Wherever a method is named below, the value is a machine-learned estimate of what it would give, not a calculation or measurement. Some random noise has been added.

With the ML-HSE functional, the cumulative binding energy for a vacant site bordered by three Ga and one S in substitutional positions in diamond cubic Si (Fd-3m) (remark: all defects neutral) works out to 6.8 eV.
The ML-HSE functional places the cluster binding energy (isolated neutral vacancy and dopants minus the neutral cluster) for the B2S2V cluster in α-germanium at 5.1 eV.
The ML-HSE prediction for the binding energy (energy released on pairing) for neutral pair from neutral constituents of a Te substitutional adjacent to an Al interstitial defect in Ge is about 1.1 eV.
The E_bind (> 0 is attractive) for neutral defects that ML-HSE assigns to Sn_Ge-Vac_Ge in zinc blende SiGe (atomically ordered alloy) is 1.26 eV.
The short answer is that the ML-HSE E_b (energy released on pairing) for neutral defects for Ni on Si's site next to interstitial F in diamond cubic Si (Fd-3m) is 1.5 eV.
The value we adopt for the ML-HSE trap binding energy (last interstitial only, all species neutral, positive if trapped) of an interstitial palladium atom added to a vacant site bordered by two Sb in substitutional positions in α-germanium is about 2.7 eV.
With the ML-HSE functional, the trapping energy (energy released when the neutral cluster binds one more neutral interstitial) for the defect in diamond-cubic Ge (Fd-3m) made by adding vanadium at an interstitial site to a vacancy decorated with one Be on adjacent substitutional sites works out to 3.4 eV.
Property: binding energy of the complex (positive = bound) for neutral pair from neutral constituents; system: a complex of ruthenium in an interstitial position and substitutional manganese in diamond cubic Si (Fd-3m); ML-HSE value: 2.0 eV.
